Ru(0001)/Si₂N₂O(110) stack | ML-r²SCAN+rVV10 (remark: this method failed a lab check) | work of separation 2.18 J/m2